Approximate values from a learned model for possibly hypothetical materials (not first-principles results)

According to ML-r²SCAN, Sn4Ge4Ru7Rh [P-1] has a B0 of 175 GPa.
At the ML-r²SCAN level, InPtSi2 [P1] shows a B0 of 111 GPa.
At the ML-r²SCAN level, Li6RuRh [R3] shows a B0 of 40.0 GPa.
According to ML-r²SCAN, Pd2NiMgBa6O12 [P2_1] has a B0 of 92 GPa.